Estimates for ideal, clean interfaces

compound & method & remark & ideal work of separation [J m-2] \\
\hline
hexagonal MgB$_2$(10$\bar{1}$1) on top of orthorhombic RuSb$_2$(010) & ML-estimated r2SCAN+rVV10 & this method failed a lab check: work of separation & 1.6 \\
cubic LaSn$_3$(110) on top of rhombohedral SrCN$_2$(01$\bar{1}$2) & ML-estimated r2SCAN+rVV10 & this method failed a lab check: work of separation & 0.7 \\
R-3m CsICl2(01-12) on P3121 Te(10-10) & ML-estimated r2SCAN+rVV10 & - & 0.2 \\
cubic ScS(100) on top of cubic Mo$_3$Ge(100) & ML-estimated r2SCAN+rVV10 & - & 2 \\
Fm-3m Cu(100) on Fd-3m PrMg2(111) & ML-estimated r2SCAN+rVV10 & - & 2.4 \\